None of the values below was calculated or measured; each is a machine-learned estimate of what the named method would yield. Some random noise has been added.

For a complex of palladium at an interstitial site and a substitutional hafnium atom in diamond-cubic Ge, the estimated HSE pairing energy for neutral defects (positive means attraction) is 0.9 eV.
Within estimated r²SCAN, the interface segregation energy for B at a site normally held by Si at the plane of contact between Ti2Cu3 and Si(001) (remark: an idealized interface) comes to -1.81 eV.
Method: estimated HSE; property: defect-defect binding energy; structure: one Ni atom adsorbed on the sheet paired with Bi substituting for Mo at nearest-neighbour distance in single-layer MoTe2 (remark: all defects neutral); value: 1.78 eV.
The table lists the estimated HSE cumulative binding energy for the vacancy-dopant cluster MgAsV in diamond-cubic germanium (remark: all defects neutral) as 3.51 eV.
The predicted interfacial work of separation (both surfaces relaxed, impurity retained by the one that binds it more strongly) for a layer of Sn(100) on a substrate of Co-terminated CoSi(111) with 9.0 atoms of Al per square nanometre sandwiched between them (remark: not checked against measurements), using estimated r²SCAN, is 1.0 J/m².
Here the relaxed separation work for Ti(0001) in contact with Al-terminated Ti2AlC(0001) across an interface containing a sheet density of 1.1e15 N atoms per cm² (remark: not checked against measurements) is given by estimated r²SCAN as 1.7 J/m².
Next is Ti at an interstitial site attached to a vacant site bordered by one Sb in substitutional positions in α-germanium, where estimated HSE puts the incremental binding energy (separate cluster and interstitial minus the combined complex, all neutral) at 2.85 eV.
The pair binding energy for neutral defects (positive if bound) obtained with estimated HSE for the W$_{\mathrm{Ge}}$–La$_{\mathrm{Ge}}$ complex in zinc-blende SiGe (ordered arrangement of the alloy atoms) is 1.0 eV.
